Provenance: each value below was estimated by a machine-learned model emulating the named method, and none was calculated or measured. Some random noise has been added.

With ML-predicted r²SCAN, the segregation energy (minimum dopant energy over interface sites minus its energy within the semiconductor) for molybdenum at an interstitial site in the interfacial region of Pd2As/Si(001) (remark: an idealized interface) is -1.7 eV.
What does ML-predicted r²SCAN give for the best-site segregation energy (interface minus semiconductor interior) of substitutional antimony located at the Ge(111)/CoSi2 boundary (remark: an idealized interface)? about -1.3 eV.
Note on the boron-on-Si substitution at an interface site in the Nb3Ge/Si(111) stack (remark: an idealized interface): minimum segregation energy (interface minus semiconductor interior, at the most favourable site) with ML-predicted r²SCAN is -1.1 eV.
For a Sb atom occupying a Ga lattice site next to a Pt interstitial in InGaZnO4 (P2/m, chemically ordered alloy), we find the ML-predicted HSE06 binding energy (neutral pair from neutral constituents, energy released on pairing) to be about 0.3 eV.
Property: interfacial work of separation; system: TiSi(001) (FeB type) coated with Au(111), with chromium at an areal density of 8.5 nm^-2 at the boundary (remark: this method has passed no lab check, and failed one on pairs that react); ML-predicted r²SCAN+rVV10 value: 3.6 J/m2.
Property: total vacancy-dopant binding energy; system: a vacancy decorated with two In and one Ga on adjacent substitutional sites in diamond cubic elemental silicon (Fd-3m, no. 227) (remark: all defects neutral); ML-predicted HSE06 value: 4.6 eV.
The impurity-modified work of separation obtained with ML-predicted r²SCAN for the Rh(111)/La2SiO5(100) (X1 oxyorthosilicate type) junction incorporating 13.3 hydrogen atoms per square nanometre (remark: not checked against measurements) is 0.5 J/m2.
ML-predicted HSE06 puts the binding energy (positive if they attract) (between neutral defects) for the Sb–Li complex (Sb_{As}–Liᵢ) in cubic BAs (F4̄3m) at 0.4 eV.
Within the ML-predicted HSE06 approximation, the binding energy of the complex (neutral defects, isolated defects minus complex) for the Naᵢ–Liᵢ complex in Cu₂O (red copper oxide) (No. 224) takes the value about 1.19 eV.
For Cu(001) bonded to MgB2(10-11) (aluminium diboride type) with 7.4 chlorine atoms per square nanometre in between (remark: not checked against measurements), ML-predicted r²SCAN gives the relaxed separation work as about 0.1 J/m2.
For Mo(110) on Ni2Si(100) (Co2Si type) with sulfur impurities at 7.7e14 cm⁻² where the two meet (remark: this method has passed no lab check, and failed one on pairs that react), ML-predicted r²SCAN+rVV10 gives the work of separation after relaxation as about 1.69 J/m2.
In this work, the binding energy (drop in energy from two distant neutral defects to one neutral pair) for a defect pair in 1L-MoSe2 with one tantalum atom adsorbed on the sheet next to one carbon atom adsorbed on the sheet at the ML-predicted HSE06 level is 0.7 eV.
In ML-predicted HSE06, the binding energy (positive if they attract) (between neutral defects) associated with Co on W's site next to interstitial Ti in 2H-WSe2 (P63/mmc) is 3.2 eV.
Property: binding energy (positive if they attract) (between neutral defects); system: the (Nb$_{\mathrm{i}}$ + Nb$_{\mathrm{Ge}}$) complex in diamond-cubic germanium; ML-predicted HSE06 value: 2.09 eV.
With the ML-predicted r²SCAN+rVV10 functional, the work of separation for the CuZn(110)/Mo2C(111) (ζ-Fe2N type) stack with 10.9 phosphorus atoms per square nanometre between the layers (remark: this method has passed no lab check, and failed one on pairs that react) works out to about 1.50 J/m2.
